tetragonal K₁₀LiRu₄O₂₀ (space group I4/m) | ML-r²SCAN+U | estimated band gap E_g 0.11 eV
rhombohedral Ru₄Al₂Sn (space group R3̄m) | ML-r2SCAN | estimated band gap E_g 0.00 eV
rhombohedral Zn₃InN₃ (space group R3m) | ML-r2SCAN | estimated band gap E_g 0.00 eV
triclinic KBaLaBi₆Sb₂Au₄ (space group P1̄) | ML-r²SCAN+rVV10 | estimated band gap E_g 0.00 eV
NaTl3Se4 (space group P2/c) | ML-r²SCAN+rVV10 | estimated band gap E_g 0.04 eV
La2CoP3 (space group C2/c) | ML-r²SCAN+rVV10 | estimated band gap E_g 0.00 eV
monoclinic Mn₁₂V₈Ru₃Pt (space group Cm) | ML-r2SCAN | estimated band gap E_g 0.00 eV
rhombohedral ordered CaGa₂.₅Al₁.₅ (space group R3m) | ML-r2SCAN | estimated band gap E_g 0.00 eV